Learned estimates of DFT results for possibly hypothetical materials.

crystal, symmetry, system, functional, remark, result
H₁₀C₁₄BrN₃, "Fddd, no. 70", -, ML-r2SCAN meta-GGA, -, K0 11.8 GPa
TiRu/Al₂O₃ stack, -, -, ML-r2SCAN meta-GGA, a learned potential made the glass; this method failed a lab check, gate electrode EWF 3.92 eV
Mg3Al2Si3, Pnma, (111) surface, ML-r2SCAN meta-GGA, -, work function Φ 3.73 eV
"a-ZrO₂–CaO (65 mol% ZrO₂, 35 mol% CaO)", -, -, ML-r2SCAN meta-GGA, a learned potential made the glass, total dielectric constant (electronic + ionic) 19.7